Estimates for ideal, clean interfaces

1. orthorhombic YGe(010) covered by cubic zirconium nitride (100): ML-predicted r2SCAN+rVV10 work of separation 1.6 J/m^2
2. cubic MgRh2O4(100) covered by cubic titanium nitride (100): ML-predicted r2SCAN+rVV10 (remark: this method failed a lab check: work of separation) work of separation 3.33 J/m^2
3. cubic sodium(110) covered by cubic Mo3Al2C(100): ML-predicted r2SCAN+rVV10 work of separation 1.49 J/m^2
4. P-6m2 MoP(10-10) on Fm-3m TaC(100): ML-predicted r2SCAN+rVV10 work of separation 2.18 J/m^2
5. tetragonal BST50(100) [perovskite (110)] covered by cubic lanthanum zirconate (110): ML-predicted r2SCAN+rVV10 work of separation 0.98 J/m^2
6. hexagonal ThNi2(10-11) covered by tetragonal tantalum dioxide (100): ML-predicted r2SCAN+rVV10 work of separation 1.65 J/m^2
7. tetragonal barium tungstate (112) covered by tetragonal strontium orthotitanate (001): ML-predicted r2SCAN+rVV10 work of separation 0.79 J/m^2
8. P21/m TaS3(10-2) on Pm-3m VTc(100): ML-predicted r2SCAN+rVV10 work of separation 3.12 J/m^2
9. tetragonal zinc antimonate (100) covered by cubic xenon(100): ML-predicted r2SCAN+rVV10 work of separation 0.22 J/m^2
10. rhombohedral gallium oxide (01-12) covered by tetragonal strontium bromide (001): ML-predicted r2SCAN+rVV10 work of separation 0.68 J/m^2
11. hexagonal rhenium(10-10) covered by cubic SrPd2(100): ML-predicted r2SCAN+rVV10 work of separation 3.01 J/m^2
12. cubic rubidium germanium iodide (100) covered by cubic barium magnesium tungstate (100): ML-predicted r2SCAN+rVV10 work of separation 0.78 J/m^2
13. Pm-3m YMg(100) on P63/mmc CuS(0001): ML-predicted r2SCAN+rVV10 work of separation 4.66 J/m^2
14. hexagonal Yb3Si5(10-11) covered by cubic niobium nitride (100): ML-predicted r2SCAN+rVV10 work of separation 1.41 J/m^2
15. Al3Sc(111) on Ni2B(112) (CuAl2 structure): ML-predicted r2SCAN+rVV10 (remark: this method has passed no lab check, and failed one on pairs that react) work of separation 3.87 J/m^2
16. cubic LaRu2(100) covered by orthorhombic Ir3Si4(100): ML-predicted r2SCAN+rVV10 work of separation 3.93 J/m^2
17. tetragonal AlGaAs2(100) [zincblende (110)] covered by rhombohedral Ba3As2O8(01-12): ML-predicted r2SCAN+rVV10 work of separation 1.32 J/m^2
18. P4mm BaTiO3(110) on Cmcm Ca3VN3(001): ML-predicted r2SCAN+rVV10 work of separation 1.81 J/m^2
19. orthorhombic HfGeTe4(010) covered by cubic potassium magnesium fluoride (110): ML-predicted r2SCAN+rVV10 work of separation 0.27 J/m^2
20. tetragonal Sr4As2O(001) covered by cubic rubidium hexachlorotellurate (100): ML-predicted r2SCAN+rVV10 work of separation 0.28 J/m^2
21. cubic platinum(110) covered by cubic iridium(110): ML-predicted r2SCAN+rVV10 work of separation 6.1 J/m^2
22. cubic TiIr3(110) covered by cubic nickel(111): ML-predicted r2SCAN+rVV10 work of separation 4.4 J/m^2
23. rhombohedral calcium hexafluoroplatinate (01-12) covered by hexagonal titanium(0001): ML-predicted r2SCAN+rVV10 (remark: this method failed a lab check: work of separation) work of separation 6.72 J/m^2
24. cubic silver bromide (110) covered by tetragonal lanthanum fluorosulfide (101): ML-predicted r2SCAN+rVV10 work of separation 0.85 J/m^2
25. R-3c LaCuO3(01-12) on Cmmm BiTi8O7(010): ML-predicted r2SCAN+rVV10 work of separation 4.81 J/m^2
26. monoclinic strontium dialuminate (001) covered by cubic ScPtSb(110): ML-predicted r2SCAN+rVV10 work of separation 1.73 J/m^2
27. rhombohedral Ca2AsI(0001) covered by rhombohedral molybdenum diboride (10-14): ML-predicted r2SCAN+rVV10 (remark: this method failed a lab check: work of separation) work of separation 0.46 J/m^2
28. cubic NdZn(111) covered by cubic copper(100): ML-predicted r2SCAN+rVV10 work of separation 2.68 J/m^2
29. cubic YRh2(100) covered by orthorhombic dinickel germanide (100): ML-predicted r2SCAN+rVV10 work of separation 3.19 J/m^2
30. Pm-3m YZn(100) on I4/mcm CuAl2(110): ML-predicted r2SCAN+rVV10 work of separation 2.78 J/m^2
31. hexagonal nickel nitride (11-21) covered by cubic niobium(110): ML-predicted r2SCAN+rVV10 work of separation 4.93 J/m^2
32. rhombohedral copper aluminum oxide (01-12) covered by trigonal hafnium ditelluride (0001): ML-predicted r2SCAN+rVV10 (remark: this method failed a lab check: work of separation) work of separation 0.4 J/m^2